Properties predicted by machine learning for materials that may not exist (not simulated directly).

Within ML-HSE06, amorphous Ge44Se29Si27 (remark: a learned potential made the glass) is found to have a predicted electronic band gap ignoring tail states of 1.74 eV.
Rh and Pt on each other's sites in TaVRhPt [Pmmm] (charge: 0) was studied in ML-r²SCAN, where its energy cost of swapping two nearby atoms equals -0.03 eV.
Within ML-G0W0 with spin-orbit coupling, Ag2HgGeTe3S [Cm] is found to have a predicted E_g of 0.50 eV.
Within ML-r2SCAN with HSE06 band edges, Sr on Pb's site in Pb5ZrTi4O15 [Cmm2] (remark: further charges may be stable) is found to have a (+/0) charge transition level above the VBM of 0.12 eV.